Surrogate-model predictions for possibly hypothetical materials (not simulated directly).

[ML-DFT-r2SCAN] Ta₄Mg₃ZnO₁₄ (R3̄m, rhombohedral), (112̄0) facet: valence band maximum below the vacuum level = 6.7 eV
[ML-r²SCAN+rVV10] Cu(001) on MgF2(100) (rutile structure) (remark: this method failed a lab check): W_sep = 0.4 J m⁻²
[ML-r²SCAN+rVV10] HfAu2Ga (P63/mmc), (10-13) surface: work function Φ = 4.4 eV
[ML-HSE06 + spin-orbit coupling] InAs/In0.9375Ga0.0625P0.625Sb0.375 on GaSb(110) (remark: this method failed a lab check): CBO (In₀.₉₃₇₅Ga₀.₀₆₂₅P₀.₆₂₅Sb₀.₃₇₅ − InAs) = 0.4 eV